Estimated by a model fitted to DFT

- pentatungsten trisilicide (101) on a Mg2PN3 (100) substrate: ML-r2SCAN+rVV10 (remark: this method failed a lab check: work of separation) work of separation 2.03 J/m^2